Cu₂RhSc₈ (space group P3m1) by ML-r2SCAN meta-GGA -> rigidity modulus 31.8 GPa
LiTbSe2 (space group R-3m) by ML-HSE06 hybrid DFT -> rigidity modulus 27.4 GPa
Y3SbSe6 (space group C2/m) by ML-r2SCAN+rVV10 -> rigidity modulus 22.7 GPa
Al₆PdSi₂ (space group P6̄2m) by ML-r2SCAN meta-GGA -> rigidity modulus 37.1 GPa
La₄Li₆MnS₁₀ (space group P1̄) by ML-r2SCAN meta-GGA -> rigidity modulus 32.0 GPa
CuHfKO₆Ta (space group F4̄3m) by ML-r2SCAN meta-GGA -> rigidity modulus 118 GPa
GaNi₆Zn₅ (space group Cmmm) by ML-r2SCAN meta-GGA -> rigidity modulus 70 GPa
ordered TbSb₀.₈P₀.₂ (space group I4/mmm) by ML-r2SCAN meta-GGA -> rigidity modulus 42.9 GPa